A fitted model's guesses (not simulated directly):

- non-crystalline Si-Ti-Al-O (cation ratio Si:Ti:Al = 61:35:4): ML-r²SCAN+rVV10 (remark: a learned potential made the glass) E-modulus 67 GPa
- V₆CrAl intermetallic (No. 166), neutral Al vacancy, Al-rich regime: ML-DFT (r2SCAN) formation energy E_f 3.74 eV
- Th₃SiN₂(011̄2) surface (No. 164): an ML model of the study of adsorption in HSE06+D4 (starting from r²SCAN's structures) ΔE_N* (HSE06+D4) -1.99 eV
- Co₂SiTe₄PtS₄ (No. 1): ML-r²SCAN+rVV10 compression modulus 67 GPa